A fitted model's guesses for real and hypothetical materials (not simulated directly):

Calculations on Al2Ru2Pb3O12 in Cm with ML-DFT (r2SCAN) yield a size of hydrostatic d of 6.77 pC/N.
Calculations on Ag2MgSnTe4 in I-4 with ML-r²SCAN+rVV10 and r²SCAN yield a size of hydrostatic d of 0.00 pC/N.
With ML-DFT (r2SCAN), we obtain for ZnInPTe in R3m a size of hydrostatic d of 0.53 pC/N.
Calculations on RbV3O8 in P4bm with ML-PBEsol+U yield a size of hydrostatic d of 12.06 pC/N.
Calculations on ZnZrNb2O8 in P212121 with ML-DFT (r2SCAN) yield a size of hydrostatic d of 0.15 pC/N.
Calculations on Ag2CdSnSe2S2 in C2 with ML-r²SCAN+rVV10 and r²SCAN yield a size of hydrostatic d of 0.45 pC/N.
With ML-r²SCAN+rVV10 and r²SCAN, we obtain for LiZnInS3 in Cm a size of hydrostatic d of 0.35 pC/N.
With ML-DFT (r2SCAN), we obtain for ordered Cd0.75Hg0.25S in P-43m a size of hydrostatic d of 0.00 pC/N.
Calculations on Hf3GeO8 in P-43m with ML-DFT (r2SCAN) yield a size of hydrostatic d of 0.11 pC/N.
With ML-DFT (r2SCAN), we obtain for ordered Cd0.75Zn0.25S in P-43m a size of hydrostatic d of 0.00 pC/N.
With ML-DFT (r2SCAN), we obtain for AgGaGeO4 in I-4 a size of hydrostatic d of 0.00 pC/N.
With ML-r²SCAN+rVV10 and PBEsol+U, we obtain for NaMnInTe3 in Cm a size of hydrostatic d of 1.43 pC/N.
Calculations on NaCuCdSiSe4 in I-4 with ML-DFT (r2SCAN) yield a size of hydrostatic d of 0.02 pC/N.
Calculations on Li2CdSnS4 in Pc with ML-r²SCAN+rVV10 and r²SCAN yield a size of hydrostatic d of 0.58 pC/N.
With ML-r²SCAN+U and HSE06, we obtain for MgMnTi2O6 in R3 a size of hydrostatic d of 0.68 pC/N.
With ML-DFT (r2SCAN), we obtain for melilite-type Ba2MgGe2O7 a size of hydrostatic d of 0.00 pC/N.